Machine-learning estimates for materials that may not exist (not calculations):

formula	space group	functional	width of the largest phonon bandgap [cm^-1]
RbSnBi	P1	ML-r²SCAN	15
Rb$_2$Co$_3$S$_4$	Ibam	ML-r²SCAN	33
TiCr$_3$HO$_{10}$	Pmm2	ML-r2SCAN+U+rVV10	1862
Cu$_3$MgSe$_2$S$_2$	Cmm2	ML-r²SCAN	41
CaZnF$_4$	I4$_1$/a	ML-r²SCAN	19
BaAg2SiTe2S2	C2	ML-r2SCAN+rVV10	127
Tl2S2	P-62m	ML-r2SCAN+rVV10	49
Ni$_2$Sn$_2$PbO$_8$	Cm	ML-r²SCAN	5
Y$_{15}$AlZr$_{16}$O$_{56}$	R-3m	ML-r²SCAN	27
CaAuIn	Pnma	ML-r²SCAN	5
C$_{10}$H$_8$O$_3$	P-1	ML-r²SCAN	1320
Sc$_2$InGe$_2$	P2$_1$/m	ML-r²SCAN	6
HfMg$_3$S$_2$O$_2$	P1	ML-r²SCAN	14
Ba$_7$SiSn$_{21}$Se$_2$O$_{28}$	P4/nmm	ML-r2SCAN+rVV10	115
Ac$_2$GeO$_5$	Pnma	ML-r²SCAN	37
Zn$_{17}$CdSe$_{16}$O$_2$	Pm	ML-r²SCAN	84